Approximate values: calculated results with some random noise added.

If you need the conduction band step from ZnGeN2 to CsN3 for tetragonal CsN3 (101) on orthorhombic ZnGeN2 (100), approximate r2SCAN+rVV10 with HSE06 band edges gives 1.8 eV.
Checked the approximate r2SCAN meta-GGA partition energy ΔE_part (in Ge relative to in Si) for C in place of Ge or Si at the interface of Ge on Si(111) (1.95×10¹⁴ per cm²) and got 0.31 eV.
Note that the approximate r2SCAN+rVV10 unrelaxed work of adhesion for monolayer α-In2Se3 (tetrahedral In down) on Rh(100) (remark: the sheet didn't stay whole) is about 3.27 J m-2.
Going by approximate HSE06 hybrid DFT, the metastable (0/1-) thermodynamic transition level below the conduction band edge for a defect pair of an Ag dopant on a Cd site and a Na dopant on a Cd site in CdTe should be 1.10 eV.
This section concerns Fm-3m ZrO2(111) on F-43m InSb(111)A, whose valence band step from InSb to ZrO2 in approximate r2SCAN+rVV10 with HSE06 band edges is about -4.04 eV.
In this work, the interface segregation energy with respect to a bulk-like site in Si0.75Ge0.25 for interstitial hydrogen at the interface of silicon grown on (001)-oriented Si0.75Ge0.25 (0.83×10¹⁴ per cm²) (remark: the alloy is an ordered stand-in) at the approximate r2SCAN meta-GGA level is -0.04 eV.
The value we adopt for the approximate r2SCAN+rVV10 with HSE06 band edges n-type SBH of hexagonal Ti5Si3 (10-10)/cubic Bi4Ge3O12 (110) (remark: this method failed a lab check: a barrier's change between two metals on one substrate) is about 1.3 eV.
Result for a defect pair of a N dopant on an O site and a Nb dopant on a Hf site in m-HfO2, approximate r2SCAN meta-GGA level, lowest energy found relative to the nearest-neighbour configuration for defects 4.92 Å apart in charge state 0: about 0.52 eV.
The ΦBn shift that approximate HSE06 + spin-orbit coupling assigns to Se substituting for Si in the film (site 1, 4 Ti and 3 Si neighbors) of the amorphous Ti0.50Si0.50/Si contact (wide sample 1) is 0.03 eV.
Property: lowest energy found relative to the nearest-neighbour configuration for defects 3.57 Å apart in charge state -2; system: a defect pair of a N dopant on an O site and a N dopant on an O site in rhombohedral LaAlO3; approximate r2SCAN meta-GGA value: about 0.0 eV.
Within the approximate PBE0 approximation, the (3+/2+) thermodynamic transition level above the valence band edge for a defect pair of a C dopant on an O site and an Y dopant on a Zr site in monoclinic ZrO2 takes the value 3.40 eV.
Estimated segregation energy with respect to a bulk site for the arsenic dopant replacing silicon at site 1 of atomic plane 4 (coordinated by 4 Si) at the interface between silicon and amorphous Ti0.50Si0.50, sample 11 (approximate HSE06 + spin-orbit coupling): -0.37 eV.
Approximate HSE06 + spin-orbit coupling segregation energy with respect to a bulk site for the phosphorus dopant replacing silicon at site 1 of atomic plane 5 (coordinated by 4 Si) at the interface between silicon and amorphous Ti0.50Si0.50, sample 17: about -0.53 eV.
The approximate HSE06 hybrid DFT (2+/0) thermodynamic transition level below the conduction band edge for a defect pair of a Te dopant on an As site and a vacancy on the As sublattice in CuAu-I ordered InGaAs2 (No. 115, an ordered alloy) is about -0.14 eV.
Turning to a defect pair of an Al dopant on a Ga site and a Be dopant on a Ga site in monoclinic Ga2O3, the approximate r2SCAN meta-GGA (1+/0) thermodynamic transition level above the valence band edge amounts to 0.05 eV.
Property: Eb for neutral defects (positive means attraction); system: a defect pair of a C dopant on an O site and a Ti dopant on a Hf site in baddeleyite-type HfO2; approximate HSE06 hybrid DFT value: 0.2 eV.
Here the migration energy along [1 0 0] for vacancy-assisted diffusion of substitutional C on O sites in zircon-type HfSiO4 (net charge 0) (remark: In r2SCAN a form with the empty site further from the guest, or the host further rearranged, lies up to 0.8 eV below the lowest compact form) is given by approximate r2SCAN meta-GGA as 2.2 eV.
